Predictions of a model fitted to DFT for real and hypothetical materials (not calculations).

ML-HSE gives orthorhombic La2Sc2AgAuO8 in Cmmm an electronic part of the relative permittivity (εel) of 4.8.

ML-HSE gives trigonal SrMgMoWO8 in P312 an electronic part of the relative permittivity (εel) of 3.7.

ML-HSE gives tetragonal Be4ZrN4 in I4/m an electronic part of the relative permittivity (εel) of 6.0.

ML-HSE gives monoclinic Zn2Ta2O7 in C2/m an electronic part of the relative permittivity (εel) of 3.6.